Se-Ge-As glass (26 at.% Ge and 18 at.% As, balance Se); ML-r2SCAN+rVV10 (remark: a learned potential made the glass); elastic modulus: 19 GPa
LuAlON glass (26.1 at.% Lu, 20.5 at.% Al, 20.3 at.% O and 33.1 at.% N); ML-r2SCAN+rVV10 (remark: a learned potential made the glass); elastic modulus: 144 GPa
amorphous Y63Pb27Ti6Sb4 oxide; ML-r2SCAN+rVV10 (remark: a learned potential made the glass); elastic modulus: 75 GPa
amorphous As53Ga5Te42; ML-r2SCAN+rVV10 (remark: a learned potential made the glass); elastic modulus: 22 GPa
ZrMgON glass (28 at.% Zr, 15.1 at.% Mg, 28.4 at.% O and 28.4 at.% N); ML-r2SCAN+rVV10 (remark: a learned potential made the glass); elastic modulus: 139 GPa
amorphous Hf51Al25Si24 oxide; ML-r2SCAN+rVV10 (remark: a learned potential made the glass); elastic modulus: 125 GPa
amorphous Cr16Se84; ML-r2SCAN+rVV10 (remark: a learned potential made the glass); elastic modulus: 17 GPa
amorphous Si31As16Sn39Te14; ML-r2SCAN+rVV10 (remark: a learned potential made the glass); elastic modulus: 47 GPa
amorphous La83Ti17 oxide; ML-r2SCAN+rVV10 (remark: a learned potential made the glass); elastic modulus: 83 GPa
Ge-Te-Sb-Mg glass (22 at.% Te, 16 at.% Sb and 6 at.% Mg, balance Ge); ML-r2SCAN+rVV10 (remark: a learned potential made the glass); elastic modulus: 47 GPa
amorphous Au63Zr22Ta15 oxide; ML-r2SCAN+rVV10 (remark: a learned potential made the glass); elastic modulus: 70 GPa
amorphous W70Sr30; ML-r²SCAN (remark: a learned potential made the glass; the modulus is about 15% above a fully relaxed glass's); elastic modulus: 52 GPa
non-crystalline Fe-Ta-Si (30 at.% Ta and 7 at.% Si, balance Fe); ML-r²SCAN (remark: a learned potential made the glass; the modulus is about 15% above a fully relaxed glass's); elastic modulus: 157 GPa
amorphous N83W9Al8 oxide; ML-r2SCAN+rVV10 (remark: a learned potential made the glass); elastic modulus: 37 GPa
amorphous Si39Ba14Te47; ML-r2SCAN+rVV10 (remark: a learned potential made the glass); elastic modulus: 25 GPa
IGTO glass (Ga:Sn:In = 41:40:19); ML-r2SCAN+rVV10 (remark: a learned potential made the glass); elastic modulus: 124 GPa
Al4N glass (2.592 g/cm3); ML-r2SCAN+rVV10 (remark: a learned potential made the glass); elastic modulus: 146 GPa
zinc lead silicon oxide glass (Pb/(Zn+Pb+Si) = 0.19, Si/(Zn+Pb+Si) = 0.07); ML-r2SCAN+rVV10 (remark: a learned potential made the glass); elastic modulus: 62 GPa
amorphous Hf42La23Li19Nb16 oxide; ML-r2SCAN+rVV10 (remark: a learned potential made the glass); elastic modulus: 103 GPa
amorphous Zr40Nb36Ta24; ML-r²SCAN (remark: a learned potential made the glass; the modulus is about 15% above a fully relaxed glass's); elastic modulus: 80 GPa
non-crystalline Ca-Ti-Zr-Ta (29 at.% Ti, 23 at.% Zr and 19 at.% Ta, balance Ca); ML-r²SCAN (remark: a learned potential made the glass; the modulus is about 15% above a fully relaxed glass's); elastic modulus: 42 GPa
amorphous Nb38Mo30Ti21Bi11 oxide; ML-r2SCAN+rVV10 (remark: a learned potential made the glass); elastic modulus: 60 GPa
W-Si glass (43 at.% Si, balance W); ML-r²SCAN (remark: a learned potential made the glass; the modulus is about 15% above a fully relaxed glass's); elastic modulus: 223 GPa
non-crystalline Co-B-Zr-Hf (26 at.% B, 17 at.% Zr and 4 at.% Hf, balance Co); ML-r²SCAN (remark: a learned potential made the glass; the modulus is about 15% above a fully relaxed glass's); elastic modulus: 170 GPa
amorphous Al53Si30P17 oxide; ML-r2SCAN+rVV10 (remark: a learned potential made the glass); elastic modulus: 87 GPa
Ge-doped SiO2 glass (4 cation % Ge); ML-r2SCAN+rVV10 (remark: a learned potential made the glass); elastic modulus: 67 GPa
B-N glass (36 at.% N, balance B, 3.317 g/cm3); ML-r2SCAN+rVV10 (remark: a learned potential made the glass); elastic modulus: 667 GPa
amorphous Ge12Te76Se12; ML-r2SCAN+rVV10 (remark: a learned potential made the glass); elastic modulus: 18 GPa
non-crystalline Zr-P-B-Ti (11 at.% P, 8 at.% B and 3 at.% Ti, balance Zr); ML-r²SCAN (remark: a learned potential made the glass; the modulus is about 15% above a fully relaxed glass's); elastic modulus: 92 GPa
non-crystalline Zr-B-La (24 at.% B and 7 at.% La, balance Zr); ML-r²SCAN (remark: a learned potential made the glass; the modulus is about 15% above a fully relaxed glass's); elastic modulus: 80 GPa
amorphous N54Zr29P17; ML-r²SCAN (remark: a learned potential made the glass; the modulus is about 15% above a fully relaxed glass's); elastic modulus: 151 GPa
amorphous Si75Al15Te10 oxide; ML-r2SCAN+rVV10 (remark: a learned potential made the glass); elastic modulus: 64 GPa